# Predictions of a model fitted to DFT for real and hypothetical materials (not calculations)

Compound  Space group  Method  Result
CaCr₂HfTe₆  R3, rhombohedral  ML-DFT (r2SCAN)  bulk modulus B 49.6 GPa
C₂₄H₂₄B₂O₆  Cccm, orthorhombic  ML-r2SCAN+rVV10  electron band mass 4.8 m_e